1. Mg3Sr4Te3N2 in Cmmm: ML-r2SCAN wavelength (dip in reflectance) 619 nm
2. Sc5Ag2Ga5 in Cm: ML-r2SCAN wavelength (dip in reflectance) 434 nm
3. La5Mg2Al9GeRu2 in Pm: ML-r2SCAN wavelength (dip in reflectance) 508 nm
4. SiNi6IrRh2 in Ama2: ML-r2SCAN wavelength (dip in reflectance) 519 nm
5. YMg4Pt15 in P4mm: ML-r2SCAN wavelength (dip in reflectance) 641 nm
6. ZnAu12Cu3 in F222: ML-r2SCAN wavelength (dip in reflectance) 463 nm
7. AcSb in Fm-3m: ML-r²SCAN+rVV10 wavelength (dip in reflectance) 559 nm
8. Sc7Ca2Ge in P-4m2: ML-r2SCAN wavelength (dip in reflectance) 444 nm
9. SrPtCu in Pnma: ML-r2SCAN wavelength (dip in reflectance) 534 nm
10. Sc8ZnIn3GaGe3Ru4 in Pbam: ML-r2SCAN wavelength (dip in reflectance) 540 nm
11. ZnAl3MgSr3 in P4/mmm: ML-r2SCAN wavelength (dip in reflectance) 479 nm
12. CaPdF2 in R-3m: ML-r²SCAN+U+rVV10 wavelength (dip in reflectance) 474 nm
13. SnPdRu2Sc4 in R-3m: ML-r2SCAN wavelength (dip in reflectance) 542 nm
14. SrIn2RhSc4 in R-3m: ML-r2SCAN wavelength (dip in reflectance) 456 nm
15. CuNiCa in Cm: ML-r2SCAN wavelength (dip in reflectance) 519 nm
16. Sc6MgAg5 in P42/mcm: ML-r2SCAN wavelength (dip in reflectance) 476 nm
17. Mo2Mn3Ni in P63/mmc: ML-r2SCAN wavelength (dip in reflectance) 479 nm
18. IrSc4Se3 in Cmmm: ML-r²SCAN+rVV10 wavelength (dip in reflectance) 657 nm
19. Zn2CuZr in F-43m: ML-r2SCAN wavelength (dip in reflectance) 448 nm
20. CrGaS in P4/nmm: ML-r2SCAN wavelength (dip in reflectance) 496 nm
21. BaNi6Sn2 in P4/mmm: ML-r2SCAN wavelength (dip in reflectance) 426 nm
22. PdSr3B7 in Cmcm: ML-r2SCAN wavelength (dip in reflectance) 489 nm
23. Zr2N in P-3m1: ML-r2SCAN wavelength (dip in reflectance) 479 nm
24. Zn2Rh4TaAg in P4/mmm: ML-r2SCAN wavelength (dip in reflectance) 613 nm